## amorphous Hf$_{0.77}$Sc$_{0.23}$O$_{x}$
ML-r2SCAN+rVV10 results
remark: a learned potential made the glass
volumetric mass density: 8.41 g/cm3

## amorphous Hf59Bi22Si19 oxide
ML-r2SCAN+rVV10 results
remark: a learned potential made the glass
volumetric mass density: 7.96 g/cm3

## amorphous P77Ge13Zn10 oxide
ML-r2SCAN+rVV10 results
remark: a learned potential made the glass
volumetric mass density: 2.85 g/cm3

## amorphous P$_{0.48}$Zr$_{0.25}$Sr$_{0.15}$Hf$_{0.12}$O$_{x}$
ML-r2SCAN+rVV10 results
remark: a learned potential made the glass
volumetric mass density: 4.18 g/cm3

## amorphous Ta$_{0.95}$Ga$_{0.05}$O$_{x}$
ML-r2SCAN+rVV10 results
remark: a learned potential made the glass
volumetric mass density: 7.35 g/cm3

## amorphous Sn$_{0.63}$Zn$_{0.28}$Ga$_{0.09}$O$_{x}$
ML-r2SCAN+rVV10 results
remark: a learned potential made the glass
volumetric mass density: 6.31 g/cm3

## amorphous Se61Ge16Te23
ML-r2SCAN+rVV10 results
remark: a learned potential made the glass
volumetric mass density: 4.60 g/cm3

## amorphous Fe$_{0.89}$B$_{0.07}$Zr$_{0.04}$
ML-r2SCAN results
remark: a learned potential made the glass
volumetric mass density: 7.50 g/cm3

## amorphous Zr$_{0.47}$Si$_{0.37}$Mo$_{0.16}$
ML-r2SCAN results
remark: a learned potential made the glass
volumetric mass density: 6.19 g/cm3

## amorphous Ta51P49 oxide
ML-r2SCAN+rVV10 results
remark: a learned potential made the glass
volumetric mass density: 5.06 g/cm3

## amorphous Sb$_{0.4}$Se$_{0.28}$Te$_{0.26}$As$_{0.06}$
ML-r2SCAN+rVV10 results
remark: a learned potential made the glass
volumetric mass density: 5.54 g/cm3

## amorphous W$_{0.42}$Fe$_{0.33}$B$_{0.21}$P$_{0.04}$
ML-r2SCAN results
remark: a learned potential made the glass
volumetric mass density: 13.40 g/cm3

## amorphous Fe$_{0.53}$B$_{0.26}$Zr$_{0.11}$Co$_{0.1}$
ML-r2SCAN results
remark: a learned potential made the glass
volumetric mass density: 7.20 g/cm3

## amorphous silicon lanthanum oxynitride (Si$_{0.87}$La$_{0.13}$O$_{1.008}$N$_{0.618}$)
ML-r2SCAN+rVV10 results
remark: a learned potential made the glass
volumetric mass density: 3.26 g/cm3

## amorphous Fe80Ta20
ML-r2SCAN results
remark: a learned potential made the glass
volumetric mass density: 10.30 g/cm3

## amorphous Bi$_{0.79}$Ta$_{0.12}$Al$_{0.05}$Si$_{0.04}$O$_{x}$
ML-r2SCAN+rVV10 results
remark: a learned potential made the glass
volumetric mass density: 8.11 g/cm3